These calculated values have been blurred a little, so none is exact

formula	case	theory	transition level above valence band (+1/0) [eV]
monoclinic HfO2	Lu on Hf's site next to W on Hf's site	approximate HSE06	2.95